Estimates for ideal, clean interfaces

- V(110)/MoN-terminated MoN(11−20): estimated r2SCAN+rVV10 (remark: this method has passed no lab check, and failed one on pairs that react) W_sep 5.26 J/m2
- skutterudite CoSb3(110)/half-Heusler TmNiSb(110) junction: estimated r2SCAN+rVV10 W_sep 2.19 J/m2
- pyroxene-type BiGaO3(100)/orthorhombic Ca2Si(001) junction: estimated r2SCAN+rVV10 W_sep 1.54 J/m2
- hexagonal NbAu2(11-20)/tetragonal Sn(110) junction: estimated r2SCAN+rVV10 W_sep 2.26 J/m2
- rhombohedral SrSn2As2(0001)/cubic Nb3Sn(111) junction: estimated r2SCAN+rVV10 W_sep 2.15 J/m2
- I41/a BaMoO4(001) on I4/mcm AgAuF4(100): estimated r2SCAN+rVV10 W_sep 0.51 J/m2
- Pm-3m TbHg(100) on Fm-3m Cs2ZrCl6(100): estimated r2SCAN+rVV10 (remark: this method failed a lab check: work of separation) W_sep 0.48 J/m2
- tetragonal V3B2(100)/MoSi2-type TaNi2(001) junction: estimated r2SCAN+rVV10 W_sep 5.26 J/m2
- C49 ZrSi2(001)/rhombohedral BaGeF6(01-12) junction: estimated r2SCAN+rVV10 (remark: this method failed a lab check: work of separation) W_sep 0.82 J/m2
- P4/mmm FeNi(001) on Imm2 SrSi6N8(110): estimated r2SCAN+rVV10 (remark: this method failed a lab check: work of separation) W_sep 4.04 J/m2
- cubic SrMg(111)/cubic InP(110) junction: estimated r2SCAN+rVV10 (remark: this method failed a lab check: work of separation) W_sep 1.51 J/m2
- P-43m Cu3VSe4(100) on Pm-3m SrTiO3(100): estimated r2SCAN+rVV10 W_sep 1 J/m2